Properties predicted by machine learning (not calculations):

ML-DFT-r2SCAN run on Ti3V deposited on a-Al2O3 (remark: a learned potential made the glass; this method failed a lab check) finished: effective work function = 3.7 eV
ML-DFT-r2SCAN run on Zn2Mg7Sr3 (R-3m), (0001) surface plane finished: work function = 2.6 eV
ML-r2SCAN+rVV10 run on Pb5Mg2S12 (P2/m) finished: energy of formation = -0.6 eV per atom
ML-DFT-r2SCAN run on GaNbNi2 (Fm-3m), paired Ga-on-Nb and Nb-on-Ga antisites, charge: 0 finished: energy to exchange two nearby atoms = 1.2 eV
ML-DFT-r2SCAN run on AlHfSrTeO7 (C2/m) finished: hole mass = 7 m_e
ML-r2SCAN+rVV10 run on C12H10CdCl2N2O6 (P2_1/c) finished: hole mass = 7 m_e
ML-DFT-r2SCAN run on crystalline Hf3TiC4 on amorphous HfSiO4 (remark: a learned potential made the glass; this method failed a lab check) finished: effective work function = 4.9 eV
ML-DFT-r2SCAN run on Pt12Mo3Ni2Ca3Ba (P-3m1) finished: shear modulus = 65 GPa
ML-r2SCAN with HSE06 band edges run on cobalt triphosphide skutterudite, Co vacancy defect (VCo) (remark: further charges may be stable) finished: transition level above valence band (0/-1) = 0.0 eV
ML-DFT-r2SCAN run on amorphous Zr64B22Ba14 oxynitride with 62% N (remark: a learned potential made the glass) finished: static dielectric constant = 22
ML-r2SCAN+rVV10 with HSE06 band edges run on Pm(0001) deposited on potassium bromide (100), fit 2 (remark: this method failed a lab check; 4f levels left out) finished: electron barrier = 0.7 eV
ML-r2SCAN with HSE06's shift run on a-Al0.36Si0.32La0.32OxNy (N/(N+O) = 0.5) (remark: a learned potential made the glass; this method failed a lab check) finished: estimated Tauc gap = 4.1 eV
ML-DFT-r2SCAN run on a-Ta0.58Y0.33Hf0.09O2.125 (remark: a learned potential made the glass) finished: static dielectric constant = 19
ML-r2SCAN+U run on CrMoCsF6 (Imma) finished: hole mass = 5 m_e
ML-DFT-r2SCAN run on Mg3La in contact with aluminum antimonide (001) finished: interface energy = -0.5 J/m²
ML-HSE06 + spin-orbit coupling run on Zn0.1875Cd0.8125Te/Cd0.9375Mg0.0625Te on MgTe(001) (remark: this method failed a lab check) finished: electron barrier from the first layer into the second = 0.0 eV
ML-HSE06 + spin-orbit coupling run on In0.875Al0.125P/AlAs0.25Sb0.75 on In0.4375Al0.5625As(001) (remark: this method failed a lab check) finished: hole barrier from the first layer into the second = -0.8 eV
ML-r2SCAN+rVV10 run on Zn3Ba2I5F5 (Pm) (remark: without LO-TO splitting) finished: top optical phonon = 427 cm⁻¹
ML-DFT-r2SCAN run on KBiO2 (P21/m), (001) surface finished: ionization potential = 4.2 eV
ML-r2SCAN with HSE06's shift run on a-Nb0.54Hf0.46OxNy (N/(N+O) = 0.06) (remark: a learned potential made the glass; this method failed a lab check) finished: estimated Tauc gap = 3.9 eV
ML-r2SCAN+rVV10 run on P63/mmc WSe2(0001) on P-3m1 SiTe2(10-10) (remark: this method failed a lab check) finished: work of separation = 0.3 J/m²
ML-r2SCAN, quasi-harmonic to first order run on Nb2Co6Ca3 (Im-3m) finished: mean linear thermal expansion at 300 K by r2SCAN = 12 10⁻⁶/K
ML-DFT-HSE06 run on K2U2HfS6 (C2/m) finished: estimated band gap = 0.5 eV
ML-r2SCAN+rVV10 run on C6H6N4S2 (P2_1/c) (remark: without LO-TO splitting) finished: top optical phonon = 3415 cm⁻¹
an ML model of the study of a defect (r2SCAN, against HSE06's band edges) run on Np2MgK2Se6 (C2/m), C at an interstitial site (C_{i}) (remark: further charges may be stable) finished: defect's formation energy in mid-gap, under the growth that favours it = 3.8 eV
ML-DFT-r2SCAN run on TaNd3O7 (Cmmm) finished: hole mass = 1.9 m_e
ML-DFT-r2SCAN run on amorphous B–Zr–Si–O (22.2 at.% B, 9.6 at.% Zr, 5.2 at.% Si and 63 at.% O) (remark: a learned potential made the glass) finished: static dielectric constant = 7.3
ML-DFT-r2SCAN run on Sn2PtTm (Immm) finished: shear modulus = 41 GPa
ML-DFT-r2SCAN run on Sc2RuGe2 (C2/m) (remark: without LO-TO splitting) finished: top optical phonon = 297 cm⁻¹
ML-r2SCAN+rVV10 with HSE06 band edges run on monolayer h-BN on Ag(111) (remark: this method failed a lab check) finished: electron barrier = 2.7 eV
ML-DFT-r2SCAN run on Pd5Sc (P6/mmm) finished: estimated band gap = 0.0 eV
ML-DFT-r2SCAN run on TiPt3 in contact with silicon(111) finished: interface energy = 0.0 J/m²